Crystal, Space group, Case, Functional, Remark, Result
CeNiB12, F-43m, (110) surface, ML-RPBE, -, adsorption energy of H by RPBE -0.73 eV
triclinic Ba3P4O13, "P1, #1", -, ML-r2SCAN meta-GGA, -, static permittivity 8.9
amorphous Ni59Ta34Si7 alloy, -, -, ML-r2SCAN meta-GGA, a learned potential made the glass, formation energy -0.20 eV/atom
monoclinic K8RbSi2AgS9, "Cm, #8", -, ML-r2SCAN+rVV10, -, hole mass 7.1 m_e
Cr(110) on Pt-ended PtCoO2(0001) (delafossite structure), -, -, ML-r2SCAN+rVV10, this method failed a lab check, work of separation 5.97 J/m²
orthorhombic CuPtPS2, "Cmc21, #36", "point defect H_i, in the growth that favours it most", ML-r2SCAN with HSE06 band edges, further charges may be stable, formation energy with Fermi level in mid gap 1.65 eV
AlInN2(010) [wurtzite (10-10)]/tetragonal BaTiO3(100) heterostructure, -, -, ML-r2SCAN+rVV10 with HSE06 band edges, -, valence offset (film less substrate) 0.99 eV
tetragonal Ni3MnO4, "I4/mmm, #139", point defect V_Mn, ML-r2SCAN with HSE06 band edges, further charges may be stable, transition level above valence band (0/-1) 0.69 eV
monoclinic HgZn4O5, "C2/m, #12", (101) slab, ML-r2SCAN meta-GGA, -, work function 5.11 eV
orthorhombic TaRh3Zn2, "Cmmm, #65", -, ML-r2SCAN meta-GGA, -, predicted band gap 0.00 eV
tetragonal GeTiO4, "I41/a, #88", (112) slab, ML-r2SCAN meta-GGA, -, surface energy 1.07 J/m2
monoclinic LiCr5S8, "Cm, #8", -, ML-r2SCAN+rVV10, -, mean electron mass 2.21 m_e
tetragonal Cr2Ag4SbTe4S4, "P4/mmm, #123", (001) slab, ML-r2SCAN meta-GGA, -, work function 5.06 eV
monoclinic BaGa2Cl8, "P2/c, #13", -, ML-r2SCAN+rVV10, -, shear modulus 6.4 GPa
orthorhombic PrHf2Sc3O10, "Ima2, #46", -, ML-r2SCAN meta-GGA, -, hole mass 2.44 m_e
amorphous Ga80Zn20 oxide, -, -, ML-r2SCAN+rVV10, a learned potential made the glass, Young's modulus 108 GPa